Values estimated by a neural network for materials that may not exist (not first-principles results):

When CsNbSeH4 (C2) is calculated with ML-r2SCAN+rVV10, the effective mass of a hole (m*h) is 1.31 m₀.

We ran ML-r2SCAN+rVV10 with HSE06 band edges on the rhombohedral bismuth selenide (0001)/cubic strontium titanate (100) heterointerface and found that its band offset VBM(Bi2Se3) − VBM(SrTiO3) is 0.83 eV.